Machine-learning estimates, not calculations

Compound & System & Method & Pairing energy (energy cost of separating the pair) for S_C (q = 0) + Cu_i (q = 0) ⇌ (S_C–Cu_i) (q = 0) [eV] \\
\hline
diamond (C) & substitutional S dopant next to a Cu interstitial defect & estimated HSE06 hybrid DFT & 2.43 \\